Formula  Space group  Method  Predicted band-gap energy [eV]
Be₃VSi₄TcRu  P1̄, #2  ML-HSE06  0.6